## GeO5Sc2 (space group #15), absolute temperature 300 K
ML-DFT (r2SCAN) results
coherence contribution to lattice thermal conductivity in percent: 6.6

## Cs4IrO4 (space group #12)
ML-DFT (r2SCAN) results
Young's modulus E: 30.9 GPa